Surrogate-model predictions for possibly hypothetical materials (not first-principles results).

ML-r²SCAN run on magnesium mercury rhodium telluride (Mg8Hg3RhTe12) (P1, No. 1) finished: bulk modulus = 39.1 GPa
ML-r²SCAN run on aluminum niobium oxide (AlNbO4) (C2/m, No. 12) finished: shear modulus = 81 GPa
ML-r2SCAN+rVV10 run on double-layer ThSe2 (remark: this method failed a lab check) finished: work of separation = 0.309 J/m²
ML-r2SCAN+U run on manganese vanadium oxide (MnV2O6) (C2/m, No. 12) finished: static dielectric constant = 20.4
ML-r²SCAN run on Ta solute in Au at 500 K finished: free energy of segregation to grain boundaries = -0.17 eV
ML-r²SCAN run on Ti6C2ON3 (P42) finished: predicted band gap = 0.00 eV
ML-r²SCAN run on Bi solute in Ti at 400 K finished: free energy of segregation to grain boundaries = -0.40 eV
ML-GGA-PBEsol run on MgPdPtAl (Pmna), (011) surface finished: work function = 4.04 eV
ML-r²SCAN run on Al6Ge2Pd2C3O9 (R-3m, No. 166) finished: hole mass = 1.45 m_e
ML-r2SCAN+rVV10 with HSE06 band edges run on monolayer MoSe2 on a Cd (0001) electrode (remark: this method failed a lab check) finished: electron barrier = 0.38 eV
ML-HSE run on cubic SnP2O7(100) surface (Pa-3, No. 205), from the bulk band edges finished: ionization potential = 10.74 eV
ML-r2SCAN with HSE06 band edges run on calcium gold oxide (CaAu2O4) (I4_1/a, No. 88), Li_Ca (remark: further charges may be stable) finished: transition level above valence band (0/-1) = 0.69 eV
ML-r²SCAN run on nickel gallium silicide (NiGaSi) (Cmce, No. 64), V_Ni^{×}, Ni-rich finished: formation energy = 1.64 eV
ML-HSE run on potassium chloride (KCl) (Cmcm, No. 63), (111) surface, from the bulk band edges finished: ionization potential = 7.16 eV
ML-r²SCAN run on UNi2Mg2 intermetallic (I4/mmm, No. 139), (101) surface finished: surface energy = 1.38 J/m²
ML-r2SCAN+rVV10 run on monoclinic ZrO2 (11-1) covered by PdTe (10-10) (remark: this method failed a lab check) finished: work of separation = 0.42 J/m²
ML-r²SCAN run on barium chromium ruthenium telluride (Ba2CrRuTe6) (P1, No. 1) finished: predicted band gap = 0.00 eV
ML-r²SCAN run on amorphous SiO2–Mn3Al interface (remark: a learned potential made the glass; this method failed a lab check) finished: effective work function = 4.09 eV
ML-r²SCAN run on Cs3Ca3Fe3C17 (Ama2) finished: mean linear thermal expansion at 300 K = 9.7 ppm/K
ML-HSE run on AuPt (R-3m) finished: predicted band gap = 0.00 eV
ML-r²SCAN run on amorphous HfO2–Al3La interface (remark: a learned potential made the glass) finished: unrelaxed work of separation = 2.18 J/m²
ML-r2SCAN+rVV10 run on CsKAl6Sn2P8 (P21/c) finished: static dielectric constant = 11.9
ML-HSE06 + spin-orbit coupling run on Si0.375Ge0.625/Si0.125Ge0.875 on Ge(110) (remark: this method failed a lab check) finished: hole barrier from the first layer into the second = -0.16 eV
ML-r²SCAN run on PtGe3O8(100) surface (Cmmm, No. 65) finished: surface energy = 1.29 J/m²